Surrogate-model predictions

Calculations on a TaB(111)/V6Si5(011) junction with surrogate r²SCAN+rVV10 yield an interfacial work of separation of 3.95 J m⁻².

Calculations on P6/mmm MgB2(10-11) on F-43m ZnTe(110) with surrogate r²SCAN+rVV10 (remark: this method failed a lab check: work of separation) yield an interfacial work of separation of 0.83 J m⁻².